Surrogate-model predictions

We ran ML-predicted HSE06 on the first-neighbour pair formed by P substituting for Si and the Pt-on-C substitution in 4H-SiC (space group P63mc) and found that its energy lowering upon pairing, P_Si(+1) + Pt_C(0) → P_Si–Pt_C(+1) is 0.87 eV.